Estimates, from a fitted model

For each compound: ML-estimated band gap [eV]; ML-estimated formation enthalpy [eV/atom]; ML-estimated heat conductivity [W/(m K)]; ML-estimated melting temperature T_m [K]
GaNa<sub>3</sub>Se<sub>3</sub>: 2.75, -1.16, 1.2, 963
CuBiEuS<sub>3</sub>: 1.21, -1.09, 0.76, 1207
CdNaCO<sub>3</sub>F: 5.28, -1.91, 2.0, 1170
Cs<sub>0.06</sub>Rb<sub>0.94</sub>SbTe<sub>2</sub>: 0.49, -0.56, 0.60, 895
GaN0.85As0.15: 2.21, -0.58, 25, 1931
AgInTe<sub>2</sub>O<sub>6</sub>: 3.43, -1.19, 1.3, 1087
Na2K0.85Sn0.15Sb: 0.97, -0.53, 1.0, 939
LaRbSiS<sub>4</sub> (P2<sub>1</sub>, monoclinic): 3.88, -1.72, 1.0, 1359